{"compound": "hexagonal ScCsSeS", "space_group": "P63mc", "method": "ML-r²SCAN+rVV10 shifted to the HSE06 gap", "estimated absorption onset relative to the band gap [eV]": 0.772}
{"compound": "C8H18Cl2N2F2Zn", "space_group": "P-1", "method": "ML-r²SCAN+rVV10 shifted to the HSE06 gap", "estimated absorption onset relative to the band gap [eV]": 0.199}
{"compound": "rhombohedral HoSbTe3", "space_group": "R-3m", "method": "ML-r²SCAN shifted to the HSE06 gap", "remark": "4f levels left out", "estimated absorption onset relative to the band gap [eV]": 0.168}
{"compound": "tetragonal Hg2Rb3Br2Cl5", "space_group": "I4/mmm", "method": "ML-r²SCAN+U+rVV10 shifted to the HSE06 gap", "estimated absorption onset relative to the band gap [eV]": 1.266}